At the ML-r²SCAN+rVV10 level, glassy Al0.78Si0.22O1.337N0.182 (remark: a learned potential made the glass) shows an E-modulus of 151 GPa. At the ML-DFT (r2SCAN) level, RuIrBe2GaGe [P4mm, #99] shows a formation energy from the elements of -0.4 eV/atom. At the ML-DFT (r2SCAN) level, CuSbAs2Au [I4/mmm, #139] shows a shear modulus of elasticity of 32 GPa. At the ML-r²SCAN+rVV10 level, La4In3Bi9Se24 [P-4, #81] shows a predicted bandgap energy of 1.2 eV. At the ML-DFT (r2SCAN) level, a film of ScGe on AlN(000-1) shows an areal energy density of the interface of 1.8 J/m². At the ML-r²SCAN+rVV10 level, glassy 56SiO2-44ZrO2 (mol%) (remark: a learned potential made the glass) shows a dens. of 3.5 g cm⁻³. At the ML-DD-RSH-CAM level, Ni_Zn in ZnGa2O4 [Imma, #74] (remark: further charges may be stable) shows an acceptor ionization energy (−/0) of 5.1 eV. According to ML-DFT (r2SCAN), Al3Tl on amorphous HfO2 (remark: a learned potential made the glass) has an unrelaxed interfacial separation energy per unit area of 1.5 J/m². At the ML-DFT (r2SCAN) level, Cu7Sn6Bi2 [P-3m1, #164] shows a K_0 of 76 GPa. At the ML-DFT (r2SCAN) level, neutral V_Ru in RuIr3O8 [Immm, #71] (at the Ru-rich extreme) shows a formation energy E_f of 4.6 eV. At the ML-r²SCAN+rVV10 level, glassy 56ZnO-44MgO (mol%) (remark: a learned potential made the glass) shows an E-modulus of 101 GPa. According to ML-RPBE, the (0001) surface of TaFeN2 [P63/mmc] has a ΔE_ads(H2O) at the RPBE level of -0.8 eV. According to ML-r²SCAN with HSE06 band edges, Ti_Nb in KNb3O8 [Cmcm, #63] (remark: further charges may be stable) has a (0/+) thermodynamic transition level above the valence band edge of 1.2 eV. At the ML-DFT (r2SCAN) level, K2HoWO4(NO4) [Ibca, #73] shows a hole effective mass of 11 m₀. According to ML-r²SCAN+rVV10, Li2SbPSe3S2(010) surface [Pnma, #62] has a surface energy per unit area of 0.3 J/m². According to ML-DFT (r2SCAN), BaSr2O [Fd-3m] has an intrinsic resistivity at 300 K of 35 μΩ cm. According to ML-r²SCAN+rVV10, BaCaPF [C2, #5] has a formation energy from the elements of -2.4 eV/atom. According to ML-r²SCAN+rVV10, fluorite-type DyH2(111) covered by bcc Nb(100) (remark: this method failed a lab check) has a work of separation W_sep of 2.2 J/m². According to ML-DFT (r2SCAN), the crystalline Ni3Ir/Al2O3 interface, with 7 O/nm² at the interface (remark: a learned potential made the glass) has an unrelaxed interfacial separation energy per unit area of 1.6 J/m². At the ML-r²SCAN+U level, AcCr3(BO3)4 [R32, #155] (remark: without LO-TO splitting) shows a highest phonon wavenumber at q = 0 (without LO–TO splitting) of 1322 1/cm. According to ML-DFT (r2SCAN), a film of Sc3Si5 on O-terminated diamond(110) has an areal energy density of the interface of -3.6 J/m². According to ML-DFT (r2SCAN), CaBa2Y3 [P4/mmm, #123] has a shear modulus of elasticity of 12 GPa. According to ML-DFT (r2SCAN), Na2BiSbSe4 [P21/c, #14] has a static dielectric constant κ of 47. At the ML-DFT (r2SCAN) level, neutral V_O in TaSbO5 [P-1, #2] (at the O-rich extreme) shows a formation energy E_f of 3.0 eV.